{"compound": "Ca2GeBi4Pb2", "space_group": "P-3m1", "system": "(10-13) surface", "method": "ML-r2SCAN", "workfunction [eV]": 3.82}